Neural-network predictions:

Compound	Space group	Theory	Im ε_inter at ħω = 1 eV
Hf₃Ni₂IrGa₃	P6̄2m	ML-DFT (r2SCAN)	17.7
Ba₅Mn₃Zn₃Pd₇Pt₄	P3̄m1	ML-DFT (r2SCAN)	24.2
LaZn₁₁In	C2/m	ML-DFT (r2SCAN)	53.0
LaZn₂Sb₂	P3̄m1	ML-r²SCAN+rVV10	10.3
Zn₈Si₂As	C2/m	ML-DFT (r2SCAN)	34.4
Mg₅Ir₆Se	Immm	ML-DFT (r2SCAN)	23.8
Sr₂Ni₃GaSi₄	P4̄m2	ML-DFT (r2SCAN)	24.7
Mg₈Zn₂₁Ga₃	I4̄m2	ML-DFT (r2SCAN)	86
BaYTe₆	Amm2	ML-r²SCAN+rVV10	9.8
Mg₂Ni₂Ga₃	C2/m	ML-DFT (r2SCAN)	27.5
Zr6CoAs2	P-62m	ML-DFT (r2SCAN)	34.6
Zn3InAl3	P63/mmc	ML-DFT (r2SCAN)	98
Sc₁₁Ta₂Ge₈C₂	Pmc2₁	ML-DFT (r2SCAN)	22.0
ZrPt2Sn	Fm-3m	ML-DFT (r2SCAN)	28.0
TmFeGe	P4/nmm	ML-DFT (r2SCAN)	26.3
Sr₃Mg₇Mn₄	C2/m	ML-DFT (r2SCAN)	38.6